Task: estimate the ML-r2SCAN+rVV10 result for Fm-3m MgO(100) on I4/mmm Cs2HgO2(101) (remark: this method failed a lab check).
Answer: interfacial work of separation 0.3 J/m^2

Q: What does ML-r2SCAN+rVV10 give for a film of TiW(100) [bcc (100)] on TaC(100) (remark: this method failed a lab check)?
A: The interfacial work of separation is 4.9 J/m^2.

Q: What does ML-r2SCAN+rVV10 give for a film of AuSn4(010) on NiTiO3(0001) (remark: this method failed a lab check)?
A: The interfacial work of separation is 0.9 J/m^2.

Task: estimate the ML-r2SCAN+rVV10 result for Pm-3m YMg(111) on Pnma MoO3(100) (remark: this method failed a lab check).
Answer: interfacial work of separation 5.0 J/m^2